Machine-learning estimates, not calculations

With ML-r2SCAN+rVV10, we obtain for the Pb(111)/sinoite-structured Si₂N₂O(110) interface (remark: this method failed its lab check) an interfacial work of separation of 0.86 J m-2. With ML-r2SCAN+rVV10, we obtain for the Pd(111)/scheelite-structured BaWO₄(101) interface (remark: this method failed a lab check: a work of adhesion's change between two substrates) an interfacial work of separation of 0.66 J m-2. Calculations on a Pb(100) [Fm-3m]/Nb₄N₅(001) [I4/m] junction with ML-r2SCAN+rVV10 yield an interfacial work of separation of 0.92 J m-2. Calculations on a GeTe(111) [Fm-3m]/Gd₂Sn₂O₇(110) [Fd-3m] junction with ML-r2SCAN+rVV10 yield an interfacial work of separation of 0.59 J m-2. With ML-r2SCAN+rVV10, we obtain for I4/mmm TiH2(112) on P4/mmm CoPt(100) an interfacial work of separation of 3.69 J m-2. With ML-r2SCAN+rVV10, we obtain for an YSi₂(11-20) [P6/mmm]/FePd(101) [P4/mmm] junction an interfacial work of separation of 2.74 J m-2. Calculations on a Mo₅Ge₃(101) [I4/mcm]/YB₄(110) [P4/mbm] junction with ML-r2SCAN+rVV10 yield an interfacial work of separation of 3.3 J m-2. Calculations on a LuRh₂(111) [Fd-3m]/ScGe₂(010) [Cmcm] junction with ML-r2SCAN+rVV10 yield an interfacial work of separation of 3.85 J m-2. With ML-r2SCAN+rVV10, we obtain for a CdZnTe₂(112) [P-4m2] [zincblende (110)]/PbSe(110) [Fm-3m] junction an interfacial work of separation of 0.73 J m-2. With ML-r2SCAN+rVV10, we obtain for Pm-3n V3Sn(100) on Pm-3m NiAl(111) an interfacial work of separation of 3.87 J m-2. Calculations on a ScPt₃(111) [Pm-3m]/Pt₆Si₅(001) [P2₁/m] junction with ML-r2SCAN+rVV10 yield an interfacial work of separation of 3.47 J m-2. With ML-r2SCAN+rVV10, we obtain for the La(001)/YB-terminated aluminium diboride-structured YB₂(11−21) interface (remark: this method has passed no lab check, and failed one on pairs that react) an interfacial work of separation of 2.33 J m-2.